Crystal & Space group & Case & Method & Remark & Result \\
\hline
Mg$_3$V$_2$O$_8$ & No. 166 & N atom occupying an O lattice site & ML-HSE06 & further charges may be stable & ε(+/0) − E$_v$ 1.72 eV \\
Ga$_2$GeS & No. 33 & - & ML-r2SCAN & - & high-frequency dielectric constant ε$_∞$ (r2SCAN) 11.2 \\
Ti3Pt on c-BN(110) & - & - & ML-r2SCAN with HSE06 band edges & this method failed a lab check & barrier height Φ$_{Bn}$ 3.23 eV \\
MgAl2TeSe3 & R3m & - & ML-r2SCAN+rVV10 & - & CBM effective mass 0.242 m₀ \\